Surrogate-model predictions for possibly hypothetical materials (not calculations):

At the ML-r²SCAN with HSE06 band edges level, a Cl vacancy in MgMnCl6 (R-3m) (remark: further charges may be stable) shows a (+1/0) level relative to the valence band maximum of 1.15 eV.

According to ML-HSE06 hybrid DFT, Ac-site Dy in Ac5Tc2O12 (C2/m) (remark: further charges may be stable; 4f levels left out) has a (+1/0) level relative to the valence band maximum of 0.34 eV.

At the ML-HSE06 hybrid DFT level, the H interstitial in MgHg2BeTe4 (I-42m) (remark: further charges may be stable) shows a (+1/0) level relative to the valence band maximum of 1.10 eV.

At the ML-HSE06 hybrid DFT level, O-site C in CaMoO4 (I41/a) (remark: further charges may be stable) shows a (+1/0) level relative to the valence band maximum of 3.30 eV.